Estimates, from a fitted model

# ML-estimated elastic constant C11 [GPa]; ML-estimated melting point [K]; ML-estimated atomic volume [Å³]; ML-estimated enthalpy of formation [eV/atom]; ML-estimated bulk modulus [GPa]
I4₁/amd YbP₀.₉₂As₀.₀₈O₄ | 282, 1994, 11.6, -3.21, 148
Cs7Te3Cl19 | 18.0, 922, 32, -1.51, 12.7
Ca₀.₃OZn₀.₇ | 152, 1847, 13.1, -2.22, 108
CMo | 618, 2913, 10.3, -0.19, 351
Tm₂P | 145, 2140, 23, -1.22, 82
LiNaTeO₄ | 110, 1172, 11.9, -1.72, 62
Pm3̄m LaGe₃ | 104, 1396, 22, -0.57, 67
FPt | 112, 931, 14.4, -0.65, 81
Ta0.79W0.21 | 310, 3027, 17.5, -0.04, 216
GaNi₂.₈Pd₀.₂ | 219, 1351, 11.7, -0.31, 173
P4/nmm Bi₁₀Fe₂Ca | 70, 679, 28, -0.06, 45.6
ZrGaPt2 | 217, 1727, 16.6, -0.96, 180
P6₂22 Cr₀.₈₅Ni₀.₁₅Si₂ | 342, 1570, 12.3, -0.27, 167
Nd0.98Ba0.02 | 53, 1223, 35, -0.04, 31.4
Cu₀.₉₆Au₀.₀₄ | 175, 1282, 12.0, -0.01, 145
CaSi₂Ru₂ | 217, 1858, 16.9, -0.71, 120
PdY | 126, 1695, 22, -0.86, 92
Rb2AgBiCl6 | 43.1, 760, 30, -1.48, 26.8
Lu₃Sn₄P₆Rh₈ | 242, 1584, 16.4, -0.88, 154
La0.85Y0.15 | 44.2, 1167, 37, -0.04, 28.6
Al₀.₅₆Ge₀.₂₄Co₆.₃₂W₀.₈₈ | 287, 1503, 11.6, -0.09, 213
LiMgF3 | 144, 1185, 9.8, -3.63, 85
VNbTa | 260, 2278, 16.8, -0.06, 193
Hf0.75Y0.25O1.909 | 339, 2629, 12.0, -3.88, 178
La3As3SO15 | 160, 1488, 13.6, -2.52, 106
K6Cu2O5 | 58, 1066, 19.4, -1.34, 37.5
Ti₀.₉Nb₀.₁N | 620, 2982, 9.7, -1.74, 297
Hf₀.₄Sc₀.₆ | 116, 1722, 24, -0.10, 70
Mn₃Ga₂Si₃O₁₂ | 292, 1711, 10.2, -2.65, 172
Co6.32Sn0.32Ge0.48W0.88 | 276, 1479, 11.8, -0.04, 210
TbAgCs₂Br₆ | 38.6, 959, 35, -1.89, 21.2
Fe₂YB₂C | 315, 1931, 11.0, -0.45, 178